Read every value below as a machine-learned estimate of what the stated method would give, not as a calculation or measurement. Some random noise has been added.

We consider an overlayer of Au(001) on FeB-type TiSi(110) with 7.2 O atoms per square nanometre at the buried interface (remark: this method has passed no lab check, and failed one on pairs that react), for which the ML-estimated r2SCAN+rVV10 work of separation (relaxed, with the impurity staying on whichever surface gives the lower energy) is about 1.6 J/m2.
What does ML-estimated r2SCAN+rVV10 give for the relaxed work of separation of the Ir(111)/TiN(110) (rock salt structure) boundary decorated with F at a dose of 7.9e14 cm^-2 (remark: this method has passed no lab check, and failed one on pairs that react)? 0.21 J/m².
The ML-estimated r2SCAN value of the relaxed work of adhesion for the Fe(110)/ZnF2(110) (rutile structure) junction incorporating 3/4 ML of H (remark: not checked against measurements) is 0.28 J/m².
Within the ML-estimated r2SCAN approximation, the relaxed interfacial work of separation for a layer of TiN(001) on a substrate of Ru-ended caesium chloride-type RuSi(111) with Cr at a dose of 6.8e14 cm^-2 sandwiched between them (remark: not checked against measurements) takes the value 2.72 J/m2.
The entry for Ni(111) bonded to Al2O3(11-20) (corundum structure) with 7.0e14 Mg atoms per square centimetre in between (remark: not checked against measurements) records the ML-estimated r2SCAN interfacial work of separation (both surfaces relaxed, impurity retained by the one that binds it more strongly) as 1.4 J/m2.
Within the ML-estimated r2SCAN approximation, the interfacial work of separation for MgAl2O4(001) (spinel structure) coated with Pd(111), with N at a dose of 3.8e14 cm^-2 at the boundary (remark: not checked against measurements) takes the value about 0.36 J/m2.
In this work, the relaxed adhesion energy (work per area to split the interface, minimized over which surface keeps the impurity) for NiAl(110) on Sc-ended aluminium diboride-type ScB2(11-21) with Zr at an areal density of 3.6 nm^-2 trapped beneath the film (remark: this method has passed no lab check, and failed one on pairs that react) at the ML-estimated r2SCAN+rVV10 level is 3.13 J/m².
Going by ML-estimated r2SCAN+rVV10, the relaxed separation work (lower of the values for leaving the impurity on the film or on the substrate) for the Sb(0001)/PdCoO2(01-12) (delafossite structure) interface after the addition of Ti at an areal density of 6.6 nm^-2 (remark: this method has passed no lab check, and failed one on pairs that react) should be about 0.2 J/m2.
The entry for aluminium diboride-type ScB2(10-11) covered first with 0.25 ML of C and then with AgMg(110) (remark: not checked against measurements) records the ML-estimated r2SCAN relaxed separation work (lower of the values for leaving the impurity on the film or on the substrate) as 1.80 J/m².
Note on NiAl(110) on FeB-type TiB(101) with 4.3e14 atoms/cm² of N trapped beneath the film (remark: this method has passed no lab check, and failed one on pairs that react): relaxed separation work (lower of the values for leaving the impurity on the film or on the substrate) with ML-estimated r2SCAN+rVV10 is 2.41 J/m2.
When the Ag(111)/HfO2(111) (baddeleyite structure) boundary decorated with an amount of F equivalent to 0.57 ML (remark: this method failed a lab check: a work of adhesion's change between two substrates) is treated with ML-estimated r2SCAN+rVV10, the relaxed separation work (lower of the values for leaving the impurity on the film or on the substrate) is about 1.8 J/m².
For the Bi(0001)/Fe2P-type Pd2Si(0001) stack with F at an areal density of 11.8 nm^-2 between the layers (remark: this method has passed no lab check, and failed one on pairs that react), we find the ML-estimated r2SCAN+rVV10 film-substrate work of separation (including relaxation, with the impurity remaining on the surface where it is more stable) to be about 0.2 J/m2.
Applied to Ni(001)/TiO2-ended cubic perovskite-type BaTiO3(001) with S at 8.8 atoms per nm² between film and substrate (remark: this method failed a lab check: a work of adhesion's change between two substrates), ML-estimated r2SCAN+rVV10 gives the relaxed interfacial work of separation as 0.3 J/m².
ML-estimated r2SCAN | rock salt-type VN(001) coated with Sn(100), with 6.6e14 atoms/cm² of C at the boundary (remark: not checked against measurements) | relaxed separation work | 0.4 J/m2
The value we adopt for the ML-estimated r2SCAN work of separation (relaxed separated slabs minus the joined interface, per unit area, with the impurity on its preferred side) of the Pt(111)/rutile-type GeO2(110) interface after the addition of 5.6e14 atoms/cm² of Cr (remark: not checked against measurements) is 1.32 J/m2.
